Estimates for ideal, clean interfaces

AuSn(10-10) with a TiGe2(001) overlayer
functional: ML-predicted r²SCAN+rVV10
ideal work of separation: 1.4 J m-2

AlTi4N3(0001) with a TiC(100) overlayer
functional: ML-predicted r²SCAN+rVV10
ideal work of separation: 4.36 J m-2

Na3AgO2(001) with a NiWO4(120) overlayer
functional: ML-predicted r²SCAN+rVV10
ideal work of separation: 0.9 J m-2

Ca2PI(10-14) with a Nb3Sn(110) overlayer
functional: ML-predicted r²SCAN+rVV10
remark: this method failed a lab check: work of separation
ideal work of separation: 1.53 J m-2